Approximate values from a learned model for known or invented materials (not calculations):

V₂Cr₂MoWS₁₆ (Cm)
functional: ML-HSE06 hybrid DFT
estimated E_g: 0.97 eV

santite (KB₅O₆(OH)₄·2H₂O)
functional: ML-HSE06 hybrid DFT
estimated E_g: 7.54 eV